Estimates for ideal, clean interfaces

Task: estimate the estimated r²SCAN+rVV10 result for R-3m LaCuO2(01-12) on P4/nmm BaZrN2(001).
Answer: work of separation (WoS) 0.64 J/m2

Q: What does estimated r²SCAN+rVV10 give for cubic Cu3Au(110) on top of orthorhombic Sr2SnS4(100) (remark: this method failed a lab check: work of separation)?
A: The work of separation (WoS) is 1.08 J/m2.

Task: estimate the estimated r²SCAN+rVV10 result for M-LiTa3O8(110) on top of orthorhombic Ca2Ge(011).
Answer: work of separation (WoS) 1.21 J/m2

Task: estimate the estimated r²SCAN+rVV10 result for face-centered cubic Pt(100) on top of orthorhombic PbO(100) (remark: this method failed a lab check: work of separation).
Answer: work of separation (WoS) 1.29 J/m2

Task: estimate the estimated r²SCAN+rVV10 result for hexagonal Hf5Si3(0001) on top of hexagonal V2AlC(0001).
Answer: work of separation (WoS) 4.77 J/m2

Q: What does estimated r²SCAN+rVV10 give for orthorhombic LaRh(010) on top of tetragonal Nb3B2(111)?
A: The work of separation (WoS) is 2.53 J/m2.

Q: What does estimated r²SCAN+rVV10 give for orthorhombic CoGe2(110) on top of rhombohedral PdCoO2(01-12)?
A: The work of separation (WoS) is 2.43 J/m2.

Task: estimate the estimated r²SCAN+rVV10 result for I4/m Zr5Te4(100) on Fd-3m LaMg2(110).
Answer: work of separation (WoS) 1.06 J/m2